# Estimates from a network trained on simulations for real and hypothetical materials

* orthorhombic Ga8 Te3 Zn3 (space group Immm): ML-r2SCAN meta-GGA estimated bandgap 0.00 eV
* tetragonal In1 Sn2 Th9 (space group P4/mmm): ML-r2SCAN meta-GGA plasma frequency ω_p 3.86 eV
* RbTaTeO6 (space group P2/c): ML-r2SCAN meta-GGA static k value 13.8
* Zn0.5625Cd0.4375Se/Zn0.4375Cd0.3125Mg0.25S0.1875Se0.8125 on InP(110): ML-HSE06 + SOC (remark: this method failed a lab check) conduction band offset (Zn0.4375Cd0.3125Mg0.25S0.1875Se0.8125 relative to Zn0.5625Cd0.4375Se) 0.19 eV
* trigonal Hf1 O16 Se16 Si1 Zr14 (space group P-3m1), (0001) facet: ML-r2SCAN meta-GGA surface energy σ 0.18 J/m²
* orthorhombic Al2 Se3 (space group Aea2), (010) facet: ML-r2SCAN meta-GGA surface energy σ 0.39 J/m²
* tetragonal Al3 Mg1 Si2 Zr2 (space group I-4m2): ML-r2SCAN meta-GGA resistivity ρ at 300 K 20.1 μΩ·cm
* trigonal N1 V1 Zr1 (space group P3m1), (01-13) facet: ML-r²SCAN+rVV10 surface energy σ 2.41 J/m²
* tetragonal Ag1 Tb1 Te2 (space group P-421m): ML-r²SCAN+rVV10 formation energy per atom -1.08 eV/atom
* Pnnm PtO2(110) on Fd-3m Si(100), fit 2: ML-r²SCAN+rVV10 (remark: this method failed a lab check) ideal work of separation (W_sep) 4.06 J/m²
* ThIr (space group Cmcm): ML-r2SCAN meta-GGA incompressibility 136 GPa
* Nb3Sn on GaN(0001): ML-r²SCAN with HSE06 band edges (remark: this method failed a lab check) φ_Bn 0.68 eV
* Y2ScZrO5N (space group P-6m2): ML-r2SCAN meta-GGA high-frequency dielectric constant 4.82
* rhombohedral K1 Mg1 O4 Sn1 Tl1 (space group R3c): ML-r2SCAN meta-GGA estimated bandgap 3.23 eV
* β-Al1.5In0.25Ga0.25O3/β-AlInxGa1−xO3 (x = 0.5) interface, pseudomorphic on β-Al1.5In0.25Ga0.25O3(010): an ML model of a dielectric-dependent hybrid + SOC (remark: this method failed a lab check) conduction band offset (β-AlIn0.5Ga0.5O3 relative to β-Al1.5In0.25Ga0.25O3) -1.01 eV
* Au(001) on LaScO3(100) (orthorhombic perovskite structure): ML-r²SCAN+rVV10 with HSE06 band edges φ_Bn 3.06 eV
* hexagonal Zn (space group P63/mmc), Ta as a dilute alloying solute: ML-r2SCAN meta-GGA enthalpy of solution from the pure element 1.04 eV
* In0.9375Ga0.0625As0.5P0.4375Sb0.0625/In0.125Al0.4375Ga0.4375Sb interface, pseudomorphic on Cd0.125Mg0.875Se0.5Te0.5(001): ML-HSE06 + SOC (remark: this method failed a lab check) valence band offset (In0.9375Ga0.0625As0.5P0.4375Sb0.0625 relative to In0.125Al0.4375Ga0.4375Sb) -0.39 eV
* β-Ga2O3/β-Al1.25In0.5Ga0.25O3 interface, pseudomorphic on β-Al0.75Ga1.25O3(001): an ML model of a dielectric-dependent hybrid + SOC (remark: this method failed a lab check) valence band offset (β-Ga2O3 relative to β-Al1.25In0.5Ga0.25O3) 0.02 eV
* rhombohedral Bi1 O6 Sb1 Sc2 (space group R3), (02-27) facet, from the bulk band edges: ML-HSE06 hybrid DFT ionization potential 5.68 eV
* rhombohedral Br1 Li4 Nb3 O12 (space group R3), antisite lithium on the niobium sublattice: ML-r²SCAN with HSE06 band edges (remark: further charges may be stable) (0/+1) defect level above the top of the valence band 1.24 eV
* GaTa2O6 (space group C2/c): ML-r2SCAN meta-GGA formation energy per atom -2.74 eV/atom
* tantalum nitride (100) contact to ML WSi2N4: ML-r²SCAN+rVV10 with HSE06 band edges (remark: this method failed a lab check) φ_Bn 0.09 eV
* In0.6875Ga0.3125As0.125P0.875/In0.375Al0.25Ga0.375P on GaAs(001): ML-HSE06 + SOC (remark: this method failed a lab check) valence band offset (In0.6875Ga0.3125As0.125P0.875 relative to In0.375Al0.25Ga0.375P) 0.28 eV